Surrogate-model predictions

* monoclinic HfO2, Mg_Hf-Na_i complex: ML-estimated HSE06 energy gain upon Mg_Hf(0) + Na_i(+1) → Mg_Hf–Na_i(+1) 0.57 eV
* 2H-MoS2, substitutional Re on the Mo site in the first coordination shell of one Re atom in place of a host Mo atom: surrogate HSE06 charge-conserving binding energy for Re_Mo(+1) + Re_Mo(+1) → Re_Mo–Re_Mo(+2) -0.55 eV